# Machine-learning estimates for known or invented materials

ML-r2SCAN run on amorphous SiO2/HfO2 with an oxide layer of 75% Sr and 25% Nb (remark: a learned potential made the glass; this method failed a lab check; the HfO2 is largely crystalline) finished: shift in threshold voltage = -0.963 V
ML-r2SCAN+rVV10 run on a-Sr0.45Ti0.34Al0.15Sc0.06Ox (remark: a learned potential made the glass) finished: density (d) = 4.00 g cm⁻³